{"formula": "As1 C2 Ti3", "sg": "I4/mcm", "xc": "ML-DFT (r2SCAN)", "Debye velocity [km/s]": 5.2}
{"formula": "B1 O5 Pd1 Sc1", "sg": "C2/c", "xc": "ML-DFT (r2SCAN)", "Debye velocity [km/s]": 4.3}
{"formula": "Mg-Hf-La-Zn compound MgHfLaZn", "sg": "F4̄3m", "xc": "ML-DFT (r2SCAN)", "Debye velocity [km/s]": 2.4}
{"formula": "Ge1 In2 Ni1", "sg": "Cmcm", "xc": "ML-DFT (r2SCAN)", "Debye velocity [km/s]": 2.1}
{"formula": "potassium thallium chloride KTlCl₄", "sg": "Cc", "xc": "ML-r²SCAN+rVV10", "Debye velocity [km/s]": 1.4}
{"formula": "Eu2 Ge1 S4", "sg": "P2/m", "xc": "ML-DFT (r2SCAN)", "Debye velocity [km/s]": 2.4}
{"formula": "As1 In1 Te3 Zn3", "sg": "Pmm2", "xc": "ML-r²SCAN+rVV10", "Debye velocity [km/s]": 2.4}
{"formula": "Pd-Ni-In compound Pd₅Ni₄In", "sg": "P4/mmm", "xc": "ML-DFT (r2SCAN)", "Debye velocity [km/s]": 2.7}
{"formula": "Ca1 Ga1 N3 Si1", "sg": "Cc", "xc": "ML-DFT (r2SCAN)", "Debye velocity [km/s]": 5.2}
{"formula": "Al7 Ga24 N32 Sb1", "sg": "P1", "xc": "ML-DFT (r2SCAN)", "Debye velocity [km/s]": 4.8}
{"formula": "ordered BaPtGe₀.₅Si₀.₅", "sg": "P4mm", "xc": "ML-r²SCAN+rVV10", "Debye velocity [km/s]": 1.7}
{"formula": "EuRuV3", "sg": "I4mm", "xc": "ML-DFT (r2SCAN)", "Debye velocity [km/s]": 2.3}
{"formula": "tin molybdenum oxide SnMoO₄", "sg": "P2₁3", "xc": "ML-DFT (r2SCAN)", "Debye velocity [km/s]": 2.1}
{"formula": "tantalum monosulfide (TaS)", "sg": "I4₁md", "xc": "ML-DFT (r2SCAN)", "Debye velocity [km/s]": 3.4}
{"formula": "Ag10 Mo3 Pt2 Tc1 V4", "sg": "Cmm2", "xc": "ML-DFT (r2SCAN)", "Debye velocity [km/s]": 2.4}
{"formula": "Cs2 I6 O18 Sn1", "sg": "R3̄", "xc": "ML-DFT (r2SCAN)", "Debye velocity [km/s]": 2.1}